Estimates for ideal, clean interfaces

a hexagonal ScB2(0001)/hexagonal ZnO(0001)A junction was studied in ML-predicted r2SCAN+rVV10 (remark: this method failed a lab check: work of separation), where its work of separation equals 5.1 J/m². Im-3m W(110) on Immm Li2PdO2(011) was studied in ML-predicted r2SCAN+rVV10 (remark: this method failed a lab check: work of separation), where its work of separation equals 1.92 J/m². a rutile-type RuO2(101)/rhombohedral SmSI(0001) junction was studied in ML-predicted r2SCAN+rVV10 (remark: this method failed a lab check: work of separation), where its work of separation equals 0.3 J/m². Within ML-predicted r2SCAN+rVV10, a cubic LaNi2(100)/cubic HfB12(100) junction is found to have a work of separation of 4.29 J/m².